Machine-learning estimates, not calculations

estimated r²SCAN+rVV10 gives orthorhombic CoB (210) deposited on cubic LaZn (110) a work of separation per unit area of 3.25 J/m².
estimated r²SCAN+rVV10 predicts that cubic Ag (100) deposited on hexagonal Tl (0001) has a work of separation per unit area of 1.51 J/m².
estimated r²SCAN+rVV10 gives tetragonal Nb3Si (100) deposited on orthorhombic Cd2GeAs4 (001) (remark: this method failed a lab check: work of separation) a work of separation per unit area of 2.46 J/m².
estimated r²SCAN+rVV10 predicts that Fd-3m SrPd2(100) on Fm-3m Pt(110) has a work of separation per unit area of 3.47 J/m².
estimated r²SCAN+rVV10 predicts that P63/mmc Ti2AlC(0001) on I4/mmm Th2N2Te(103) (remark: this method failed a lab check: work of separation) has a work of separation per unit area of 2.37 J/m².
estimated r²SCAN+rVV10 predicts that hexagonal Co (10-10) deposited on cubic RuSi (100) (remark: this method failed a lab check: work of separation) has a work of separation per unit area of 3.58 J/m².
estimated r²SCAN+rVV10 predicts that tetragonal CaGeN2 (001) deposited on hexagonal GaN (11-20) has a work of separation per unit area of 2.56 J/m².
estimated r²SCAN+rVV10 predicts that cubic InSb (100) deposited on cubic KZnF3 (100) has a work of separation per unit area of 0.6 J/m².
estimated r²SCAN+rVV10 gives hexagonal Ti2InN (0001) deposited on cubic LaRh2 (100) a work of separation per unit area of 4.14 J/m².
estimated r²SCAN+rVV10 predicts that the Cu (111)/tetragonal zirconia-structured HfO2 (001) interface (remark: this method failed a lab check: a work of adhesion's change between two substrates) has an interface separation energy of 0.85 J/m².
estimated r²SCAN+rVV10 gives cubic MgSc2S4 (110) deposited on cubic CsF (110) a work of separation per unit area of 0.8 J/m².
estimated r²SCAN+rVV10 gives cubic NbRh3 (100) deposited on cubic LiCl (100) (remark: this method failed a lab check: work of separation) a work of separation per unit area of 0.74 J/m².
estimated r²SCAN+rVV10 predicts that Pm-3m Ti3AlN(110) on P-4m2 Ga2AsP(112) [zincblende (110)] (remark: this method failed a lab check: work of separation) has a work of separation per unit area of 2.95 J/m².
estimated r²SCAN+rVV10 gives I4122 CdAs2(100) on P-3m1 CaCd2Sb2(0001) a work of separation per unit area of 0.85 J/m².
estimated r²SCAN+rVV10 predicts that cubic Al (110) deposited on cubic Cu3Au (100) has a work of separation per unit area of 2.96 J/m².
estimated r²SCAN+rVV10 gives rhombohedral InF3 (01-12) deposited on hexagonal MgMoN2 (0001) a work of separation per unit area of 2.81 J/m².
estimated r²SCAN+rVV10 gives hexagonal La (0001) deposited on trigonal HfSe2 (0001) (remark: this method failed a lab check: work of separation) a work of separation per unit area of 1.93 J/m².
estimated r²SCAN+rVV10 gives I41/amd Sn(100) on F-43m ZnTe(100) (remark: this method failed a lab check: work of separation) a work of separation per unit area of 0.57 J/m².
estimated r²SCAN+rVV10 predicts that Fm-3m Co2MnGe(100) on P42/mnm IrO2(110) has a work of separation per unit area of 3.51 J/m².
estimated r²SCAN+rVV10 gives orthorhombic In4Se3 (010) deposited on cubic MgO (100) a work of separation per unit area of 0.25 J/m².
estimated r²SCAN+rVV10 predicts that cubic Pt (111) deposited on cubic Cs2TeCl6 (111) (remark: this method failed a lab check: work of separation) has a work of separation per unit area of 0.52 J/m².
estimated r²SCAN+rVV10 gives Fm-3m Al(100) on Pbca PdSe2(001) (remark: this method failed a lab check: work of separation) a work of separation per unit area of 0.99 J/m².
estimated r²SCAN+rVV10 predicts that the Pd (001)/SrF2 (111) interface (remark: this method failed a lab check: a work of adhesion's change between two substrates) has an interface separation energy of 0.62 J/m².
estimated r²SCAN+rVV10 predicts that Fd-3m LiZn(111) on P63/mmc Pt2Si3(0001) has a work of separation per unit area of 2.28 J/m².